Machine-learning estimates, not calculations

R-3 MgTiO3(0001) on C2/c CaGa4O7(20-1) was studied in ML-predicted r2SCAN+rVV10, where its work of interfacial separation equals 2.26 J m⁻².
Cmc21 K2Se3(110) on R-3m RbTmS2(10-14) was studied in ML-predicted r2SCAN+rVV10, where its work of interfacial separation equals 0.35 J m⁻².
a cubic Na(110)/hexagonal C(0001) junction was studied in ML-predicted r2SCAN+rVV10, where its work of interfacial separation equals 0.45 J m⁻².
Within ML-predicted r2SCAN+rVV10, Ti5Si3(10−10) with a Cu(111) overlayer (remark: this method has passed no lab check, and failed one on pairs that react) is found to have a work of separation (WoS) of 3.39 J m⁻².
Within ML-predicted r2SCAN+rVV10, P4/mmm TiAlN2(001) [rock salt (100)] on Fm-3m Na2Te(110) (remark: this method failed a lab check: work of separation) is found to have a work of interfacial separation of 0.64 J m⁻².
a cubic GaN(110)/trigonal CaCd2As2(10-11) junction was studied in ML-predicted r2SCAN+rVV10, where its work of interfacial separation equals 0.88 J m⁻².
a tetragonal V5Si3(100)/cubic ThGe(100) junction was studied in ML-predicted r2SCAN+rVV10, where its work of interfacial separation equals 2.92 J m⁻².
Within ML-predicted r2SCAN+rVV10, a cubic Mo3Si(111)/rhombohedral NaYS2(0001) junction (remark: this method failed a lab check: work of separation) is found to have a work of interfacial separation of 1.16 J m⁻².
Fm-3m Au(100) on I4/mcm SrS2(001) was studied in ML-predicted r2SCAN+rVV10 (remark: this method failed a lab check: work of separation), where its work of interfacial separation equals 1.41 J m⁻².
Fm-3m CaF2(110) on P-4m2 Si3Ge(110) [diamond structure (100)] was studied in ML-predicted r2SCAN+rVV10, where its work of interfacial separation equals 0.62 J m⁻².
Within ML-predicted r2SCAN+rVV10, a cubic VTc(110)/tetragonal CdSiAs2(101) junction (remark: this method failed a lab check: work of separation) is found to have a work of interfacial separation of 2.15 J m⁻².
Na(110) on BaO(110) (rock salt structure) was studied in ML-predicted r2SCAN+rVV10 (remark: this method failed a lab check: a work of adhesion's change between two substrates), where its work of separation (WoS) equals 0.61 J m⁻².
WC-terminated W2C(110) with a Pb(001) overlayer was studied in ML-predicted r2SCAN+rVV10 (remark: this method has passed no lab check, and failed one on pairs that react), where its work of separation (WoS) equals 1.8 J m⁻².
I-4 ZnAl2Te4(100) on F-43m TiCoSb(110) was studied in ML-predicted r2SCAN+rVV10, where its work of interfacial separation equals 1.01 J m⁻².
Fm-3m BaO(100) on I-4 ZnGa2Te4(100) was studied in ML-predicted r2SCAN+rVV10, where its work of interfacial separation equals 0.32 J m⁻².
Within ML-predicted r2SCAN+rVV10, a cubic InTe(100)/cubic VTc(111) junction is found to have a work of interfacial separation of 2.48 J m⁻².
Within ML-predicted r2SCAN+rVV10, a tetragonal CoPt(001)/hexagonal Re(10-11) junction is found to have a work of interfacial separation of 5.75 J m⁻².
Within ML-predicted r2SCAN+rVV10, a trigonal Se(10-10)/tetragonal TeO2(101) junction is found to have a work of interfacial separation of 0.26 J m⁻².
a tetragonal Ni2B(110)/tetragonal ZrS(001) junction was studied in ML-predicted r2SCAN+rVV10, where its work of interfacial separation equals 2.33 J m⁻².
Within ML-predicted r2SCAN+rVV10, a monoclinic La2SiO5(100)/tetragonal SrMoO4(112) junction is found to have a work of interfacial separation of 1.26 J m⁻².
a tetragonal ZrH2(112)/tetragonal CoPt(100) junction was studied in ML-predicted r2SCAN+rVV10, where its work of interfacial separation equals 3.32 J m⁻².
a cubic Cu(100)/cubic MgSc2S4(100) junction was studied in ML-predicted r2SCAN+rVV10 (remark: this method failed a lab check: work of separation), where its work of interfacial separation equals 1.19 J m⁻².
Within ML-predicted r2SCAN+rVV10, an orthorhombic Cu3Al(100)/cubic Ni3Ge(110) junction is found to have a work of interfacial separation of 3.84 J m⁻².
Within ML-predicted r2SCAN+rVV10, a cubic Th(111)/tetragonal TiAlN2(001) [rock salt (100)] junction is found to have a work of interfacial separation of 2.11 J m⁻².